Estimates from a network trained on simulations for possibly hypothetical materials

1. CdSiO3 in R-3, (0001) surface: ML-r2SCAN surface energy γ 0.77 J m-2
2. film of amorphous Al0.5B0.5O0.91N0.39 on single-layer MoS2: ML-r2SCAN with hybrid band edges (remark: a learned potential made the glass; this method failed a lab check) electron barrier height 2.56 eV
3. R-3m B6P(10-11) on P-3m1 TiS2(0001): ML-r2SCAN+rVV10 with HSE06 band edges hole barrier from B6P into TiS2 -1.49 eV
4. cubic MgZn3Te4 in P-43m, No. 215, v_{Te}, defect formation energy minimized over growth conditions: ML-r2SCAN+rVV10 with HSE06 band edges (remark: further charges may be stable) formation energy with the Fermi level at midgap 2.59 eV
5. monoclinic zinc tungstate, N_{O}: ML-r2SCAN with HSE06 band edges (remark: further charges may be stable) (+1/0) defect level above the top of the valence band 1.45 eV
6. rhombohedral Mo6Zn3GaN2(0001) in R32, No. 155: ML-r2SCAN work function Φ 4.77 eV
7. amorphous Si70Mg30 oxynitride with 17% N: ML-r2SCAN (remark: a learned potential made the glass) low-frequency dielectric constant 6.55
8. monoclinic Ba3BeCu2SnS10 in C2/c, No. 15, at a temperature of 300 K: ML-r2SCAN lattice thermal conductivity κ_pure of isotopically pure material 1.03 W/(m K)
9. tetragonal TbFe2Ge2 in I4/mmm, No. 139: ML-r2SCAN bare plasma frequency ω_pl 3.89 eV
10. cubic mercury sulfide in F-43m, No. 216, Br_{S}, defect formation energy minimized over growth conditions: ML-r2SCAN+rVV10 with HSE06 band edges (remark: further charges may be stable) formation energy with the Fermi level at midgap -0.24 eV
11. orthorhombic La2Pt4Cu3(041) in Cmce, No. 64: an ML model of the study of adsorption in HSE06+D4 (starting from r2SCAN's structures) hydrogen adsorption energy E_ads at the HSE06-D4 level -0.79 eV
12. F-terminated diamond (100) with an YSn3 overlayer: ML-r2SCAN with HSE06 band edges (remark: this method failed a lab check) Schottky barrier to the conduction band 0.79 eV
13. Fr2S3 in Cmc21, (100) surface, from the bulk band edges: ML-r2SCAN+rVV10 ionization potential 3.93 eV
14. rhombohedral SnGaBr3(02-21) in R-3, No. 148: ML-r2SCAN+U+rVV10 ionization potential 5.92 eV
15. K2NdP2S7 in P21/c: ML-r2SCAN+rVV10 formation enthalpy -1.23 eV/atom
16. monoclinic Sc8MgZr2 in C2/m, No. 12: ML-r2SCAN estimated band gap 0.00 eV